* RhIn5Te8 (C2), (100) face, from the bulk band edges: ML-r²SCAN+rVV10 ionization potential (IP) 4.87 eV